Estimates, from a fitted model

# ML-estimated indentation hardness [GPa]; ML-estimated formation enthalpy [eV/atom]; ML-estimated melting point [K]
Ti0.12Hf0.88C is 29 -1.1 3810
Cu1.2Ag1.8Se2 is 0.58 -0.14 953
tetragonal Ti₁₇Si₃₁ (P-4n2) is 10 -0.60 1766
SrVB₄ is 20 -0.54 2323
Dy₄P₆Rh₇ is 7.3 -1.2 2088
La0.2Y0.8H1.88 is 3.8 -0.75 1530
HoSi₄Rh₆ is 10 -1.0 2077
Bi₄Ni₂Pd₂Ti₂Zr is 3.8 -0.44 1175
Tl4InTe3 is 1.1 -0.32 841
Zr₀.₀₉Hf₀.₉₁C₀.₈₂ is 20 -1.1 3547
Al0.19Ho2.81NbO7 is 9 -3.6 2288
RbYbZnO₃ is 5.8 -2.6 1786
Hf₀.₁₆Nb₀.₈₄B₂ is 24 -0.78 3270
orthorhombic SmVP₄ (Pbam) is 7.6 -0.9 1569
GeCl₂ is 0.60 -0.9 415
HfTi₂ is 2.8 -0.03 1864
F₈NTa is 1.1 -2.3 305
BeSnAs₂ is 6.0 -0.19 1218
Tb₂₁Al₂V₆Ni₉ is 3.5 -0.27 1082
rhombohedral Li₄Zr₂Si₃O₁₂ (R-3c) is 9 -3.2 1823
C₀.₉₅Ge₀.₀₅ is 69 0.10 2084
SbNO is 3.6 -0.48 858
Er₁.₈₂Ni₂₁N₅.₉₆O₀.₀₄ is 6.0 -0.23 1440
YbCr2Mo2 is 4.7 0.07 1689